Estimated by a model fitted to DFT

Fdd2 Y3Ge5(001) on P4/nmm BaZrN2(001) was studied in estimated r²SCAN+rVV10 (remark: this method failed a lab check: work of separation), where its work of separation per unit area equals 0.8 J m⁻².

a bcc Mo(110)/rhombohedral CuRhO2(10-14) stack was studied in estimated r²SCAN+rVV10 (remark: this method failed a lab check: work of separation), where its work of separation per unit area equals 4.1 J m⁻².

Within estimated r²SCAN+rVV10, P63/mmc V2AlC(0001) on Fd-3m MgSc2S4(110) (remark: this method failed a lab check: work of separation) is found to have a work of separation per unit area of 2 J m⁻².

P6/mmm VB2(10-11) on I4/mmm Pt2Si(112) was studied in estimated r²SCAN+rVV10, where its work of separation per unit area equals 2.7 J m⁻².

a NiAl(110)/Mo-terminated Mo3Si(001) stack was studied in estimated r²SCAN+rVV10 (remark: this method has passed no lab check, and failed one on pairs that react), where its interface separation energy equals 3.3 J m⁻².

an orthorhombic K2Se3(100)/pyrochlore La2Zr2O7(110) stack was studied in estimated r²SCAN+rVV10, where its work of separation per unit area equals 0.5 J m⁻².

Within estimated r²SCAN+rVV10, an orthorhombic Cs2Se3(110)/cubic Ge(100) stack is found to have a work of separation per unit area of 0.7 J m⁻².

a tetragonal LaCuOS(102)/cubic RbCl(110) stack was studied in estimated r²SCAN+rVV10, where its work of separation per unit area equals 0.5 J m⁻².